A fitted model's guesses (not first-principles results)

| Compound | Symmetry | Method | Smallest eigenvalue of the unscreened plasma frequency tensor [eV] |
|---|---|---|---|
| triclinic Sr2Ho4Mg10Al9Ga5 | P1 | ML-DFT-r2SCAN | 2.29 |